* amorphous Zn–Te–Se (11 at.% Zn, 46 at.% Te and 43 at.% Se): ML-r²SCAN with HSE06's shift (remark: a learned potential made the glass; this method failed a lab check) predicted optical band gap (Tauc) 0.73 eV
* CaZnF4 (Cmmm), (010) face: an ML model of the study of adsorption in HSE06+D4 (starting from r²SCAN's structures) adsorption energy E_ads of CO calculated using HSE06 with the D4 dispersion correction -0.34 eV
* amorphous As59Ta22Sr19 oxynitride with 32% N: ML-HSE (remark: a learned potential made the glass) predicted bandgap with tail states 3.34 eV
* Li5AgO (C2/c): ML-r²SCAN formation enthalpy -0.81 eV per atom
* Hg0.3125Zn0.375Cd0.3125S/GaAs on GaP0.75Sb0.25(001): ML-HSE06 + spin-orbit coupling (remark: this method failed a lab check) barrier height for holes going from Hg0.3125Zn0.375Cd0.3125S to GaAs -1.11 eV
* ScB2(0001) [P6/mmm] deposited on Gd2BiO2(103) [I4/mmm]: ML-r²SCAN+rVV10 (remark: this method failed a lab check) work of separation (WoS) 2.41 J m⁻²
* La2RuAl3 (R-3m), (0001) face: ML-r²SCAN surface formation energy 1.16 J m⁻²
* La2MoTl (P4/nmm), (001) face: ML-r²SCAN+rVV10 E_vac − EF 2.94 eV
* V5GaC2 (Amm2): ML-r²SCAN formation enthalpy -0.49 eV per atom
* ordered Cs0.75K0.25ZnClO (Pca21), Cl-site C: ML-HSE (remark: further charges may be stable) (0/-1) thermodynamic transition level above the valence band edge 2.55 eV
* TlTiTe2 (P-3m1), (11-20) surface: ML-r²SCAN surface formation energy 0.33 J m⁻²
* Li4ThY2Te (R-3m): ML-r²SCAN+rVV10 formation enthalpy -0.32 eV per atom
* SrGa2O4 (strontium gallate) (Pnma), Ga antisite on the Sr site: ML-DD-RSH-CAM (remark: further charges may be stable) (+1/0) thermodynamic transition level above the valence band edge 4.16 eV
* Hg3Ga2S6 (Fmmm), S vacancy, in the growth that favours it most: ML-r²SCAN with HSE06 band edges (remark: further charges may be stable) defect formation energy E^f for a mid-gap Fermi level 0.72 eV
* Ca6SiO8 (Fm-3m): ML-r²SCAN, quasi-harmonic to first order direction-averaged linear expansion coefficient αL(300 K) computed with the r2SCAN functional 10.7 10⁻⁶/K
* CuCaO3 (P212121): ML-r²SCAN+U+rVV10 predicted Eg 0.48 eV